According to ML-r²SCAN, Ba3Sr4Ca2Sb6O24 [P-1] has a bulk modulus of 120 GPa.
According to ML-r2SCAN+rVV10, NdGa3(BS3)4 [R3] has a bulk modulus of 48.7 GPa.
According to ML-HSE, calcium cadmium nickel fluoride (CaCdNiF6) [P4_2nm] has a predicted band gap of 5.80 eV.
According to ML-r²SCAN, ScNb2Mn3 [P4/mmm] has a shear modulus of 47.2 GPa.
At the ML-r2SCAN+rVV10 level, the (110) surface of Sr(O2)2 [C2/c] shows a surface energy of 0.43 J/m2.
According to ML-HSE, La2O2Te [I4/mmm] has an electronic permittivity of 5.90.
At the ML-r2SCAN with hybrid band edges level, the Mg0.8Nb0.2O1.11N0.12/4H-SiC interface (remark: a learned potential made the glass; this method failed a lab check) shows an electron barrier of -0.15 eV.
According to ML-HSE, Rb6Ba3Na3Sc4Sb9 [P31c] has a predicted band gap of 1.46 eV.
According to ML-r²SCAN, the NbTe2/Si(001) metal-semiconductor junction, with Y segregated at the interface has an interface energy of 0.55 J/m².
According to ML-r2SCAN+rVV10, a bilayer of Ta2O5 (remark: this method failed a lab check) has a work of separation of 0.434 J/m².
According to ML-r2SCAN+U, RbFe(CO3)2 [R3] has an electron effective mass of 14.3 m_e.
According to ML-r²SCAN, Y8Ti4SiGe7 [Amm2] has a formation energy of -0.89 eV/atom.